Surrogate-model predictions

ScPd$_3$(111) on Ta$_2$B(211); estimated r²SCAN+rVV10; work of separation: 3.98 J/m^2